Rough figures, taken from calculations and perturbed at random.

Modelling the YGa<sub>2</sub> (0001)/AlF<sub>3</sub> (01-12) interface (remark: this method failed a lab check: a barrier's change between two metals on one substrate) with approximate r2SCAN+rVV10 with HSE06 band edges, one finds that the p-type Schottky barrier is about 7.9 eV.
Turning to the ZrOs/GaN (10-10) contact (remark: this method failed its lab check), the approximate r2SCAN with HSE06 band edges p-type Schottky barrier amounts to 2.4 eV.
With the approximate r2SCAN with HSE06 band edges functional, the p-type Schottky barrier for CoSb on top of ZrO<sub>2</sub> (remark: a learned potential made the glass; doubtful) works out to 3.56 eV.
Evaluating the p-type Schottky barrier for the In/InAlP<sub>2</sub> (001) contact (remark: this method failed a lab check: a barrier's change between two contacts on one III–V crystal; this method failed a lab check: a barrier's change between two nitrides or other such compounds on Si or Ge) with approximate r2SCAN with HSE06 band edges gives about 1.5 eV.
Modelling the Sc<sub>3</sub>CoC<sub>4</sub>/Si (110) contact (remark: this method failed its lab check) with approximate r2SCAN with HSE06 band edges, one finds that the p-type Schottky barrier is about 0.17 eV.
For a system consisting of crystalline IrW on top of HfSiO<sub>4</sub>, with 2 O/nm² at the interface (remark: a learned potential made the glass; doubtful), the approximate r2SCAN with HSE06 band edges p-type Schottky barrier is about 3.86 eV.
Question: For the ZrGa/6H-SiC (0001) contact (remark: this method failed its lab check), what is the p-type Schottky barrier in approximate r2SCAN with HSE06 band edges? Answer: 2.12 eV.
